Estimates, from a fitted model

# ML-estimated volume per atom [Å³]; ML-estimated Debye temperature [K]; ML-estimated shear modulus [GPa]; ML-estimated formation enthalpy [eV atom⁻¹]
Ti$_2$Se$_4$H$_4$C$_6$Cl$_5$: 19.0, 185, 7.0, -0.44
Li$_7$Si$_{0.2}$Sn$_{1.8}$: 17.6, 340, 20.6, -0.39
YbLa2B2: 24, 204, 25.0, -0.32
Ti$_5$H$_8$P$_2$O$_7$S$_2$: 11.8, 412, 28.0, -1.6
TlBiP$_2$Se$_7$: 27, 159, 11.8, -0.25
SrCo$_2$Se$_2$: 19.3, 232, 27.0, -0.8
CsLaO$_2$: 21, 270, 34.0, -2.9
CuRuTeO$_6$: 10.9, 473, 71, -1.0
Ag$_5$Se$_2$Br: 22, 144, 11.6, -0.22
Zr$_3$CrO$_9$: 12.0, 476, 60, -3.2
MoH4N2O3: 10.4, 310, 11.9, -0.8
La$_4$V$_4$Sb: 25, 203, 23.8, -0.28
RbGa$_3$Se$_2$Cl$_6$O$_6$: 22, 203, 10.2, -1.5
MoBiO: 18.3, 191, 29.5, -0.9
Sn2C2N2O (Pnma): 17.8, 200, 11.7, -0.06
Ag$_2$PbCr$_2$O$_8$ (R-3m): 13.9, 249, 19.8, -1.3